Source of all values: a machine-learned model estimating the named method's output, not calculations or measurements. Some random noise has been added.

Going by ML-HSE06, the neutral-pair binding energy for InGaAs2 (P-4m2) containing one Al atom in an interstitial position and Cl occupying one As site as nearest neighbours should be 0.59 eV.
For a complex of F on the N sublattice and S substituting for N at nearest-neighbour separation in wurtzite GaN, we find the ML-HSE06 pair binding strength (energy by which the neutral pair lies below its separate neutral constituents) to be 0.5 eV.
ML-HSE06 puts the neutral-state binding energy for the first-neighbour pair formed by one F atom in an interstitial position and a single In atom replacing Al in θ-Al2O3 at 1.7 eV.
Here the pair dissociation energy (energy needed to split the neutral pair into isolated neutral defects) for the nearest-neighbour pair of Te substituting for O and Pt on the Ga sublattice in Ga2O3 is given by ML-HSE06 as -0.1 eV.
Within ML-HSE06, the pairing energy (isolated neutral defects minus neutral pair, positive if bound) for the C-on-Zn substitution in the first coordination shell of an interstitial Cl atom in ZnO comes to 4.55 eV.
The neutral binding energy (referenced to the two isolated neutral defects, positive if pairing is favoured) for a pair of adjacent defects in ZnTe (F-43m) comprising a single Te vacancy and an empty Zn lattice site, according to ML-HSE06, is about 3.8 eV.
For S substituting for N immediately neighbouring the Ag_i defect in cubic BN, the pair dissociation energy (energy needed to split the neutral pair into isolated neutral defects) at the ML-HSE06 level of theory is 2.0 eV.
